interface of β-Al0.5In0.25Ga1.25O3 with β-AlxIn1−xGaO3 (x = 0.5) grown on β-Ga2O3(−201) / an ML model of a dielectric-dependent hybrid + SOC (remark: this method failed a lab check) / conduction band step from β-Al0.5In0.25Ga1.25O3 to β-Al0.5In0.5GaO3: -0.17 eV
Ca (001) coating on rutile-structured MgF2 (101) / ML-r²SCAN+rVV10 with HSE06 band edges / Schottky barrier to the conduction band: 1.56 eV